Machine-learning estimates for materials that may not exist (not calculations)

When aluminum-phosphorus-selenium glass (42 at.% Al, 43 at.% P and 15 at.% Se) is calculated with ML-r2SCAN+rVV10 (remark: a learned potential made the glass), the Young modulus is 62 GPa. We ran ML-r2SCAN with HSE06 band edges on the germanium self-interstitial (Ge_i) in orthorhombic MgGeP2 (Pna21) (remark: further charges may be stable) and found that its E(0/-) - E_VBM is 1.76 eV. We ran ML-DFT-HSE06 on the (001) surface of SbS2 (C2/m) (from the bulk band edges) and found that its ionization potential is 5.32 eV. When a neutral oxygen vacancy (VO) in orthorhombic YGdO3 (Pnma) (O-rich) is calculated with ML-DFT-r2SCAN, the formation enthalpy is 6.76 eV. We ran ML-HSE06, on the structure from r2SCAN+U on triclinic YThO2N (P-1) and found that its high-frequency relative permittivity is 4.71. When magnesium-antimony-selenium-sulfur glass (24 at.% Mg, 24 at.% Sb, 31 at.% Se and 21 at.% S) is calculated with ML-r2SCAN+rVV10 (remark: a learned potential made the glass), the energy of formation ΔEf is -0.70 eV/atom. We ran ML-r2SCAN+rVV10 with HSE06 band edges on TiAl(101) on top of LiF(001) and found that its n-type Schottky barrier is 5.19 eV. We ran ML-r2SCAN+rVV10 on monoclinic Rb3Nb2S11 (P21/c) and found that its effective mass (holes) is 9.0 m₀.